1. trigonal Ti₅Mn₄ intermetallic in P3̄m1, no. 164: ML-r²SCAN absorption of a small sphere in water (400 to 700 nm) 12.6 μm²/μm³
2. tetragonal Ca₂Au₃InAl₄ intermetallic in P4̄m2, no. 115: ML-r²SCAN absorption of a small sphere in water (400 to 700 nm) 21.2 μm²/μm³
3. orthorhombic CaPtPd₃ intermetallic in Pnma, no. 62: ML-r²SCAN absorption of a small sphere in water (400 to 700 nm) 18.6 μm²/μm³
4. tetragonal MgZn₄Sn₃ intermetallic in I4/mmm, no. 139: ML-r²SCAN absorption of a small sphere in water (400 to 700 nm) 5.39 μm²/μm³
5. Cu15Al4Ge in P4/mmm: ML-r²SCAN absorption of a small sphere in water (400 to 700 nm) 24.9 μm²/μm³
6. monoclinic NdNbAg₃As₃ (neodymium niobium silver arsenide) in C2/c, no. 15: ML-r²SCAN absorption of a small sphere in water (400 to 700 nm) 12.3 μm²/μm³
7. tetragonal Mg₃Sc₂ZnGe₂Sb₂ in P4/mmm, no. 123: ML-r²SCAN absorption of a small sphere in water (400 to 700 nm) 10.2 μm²/μm³
8. tetragonal W₂MnSnN (tungsten manganese tin nitride) in P4/mmm, no. 123: ML-r²SCAN absorption of a small sphere in water (400 to 700 nm) 12.8 μm²/μm³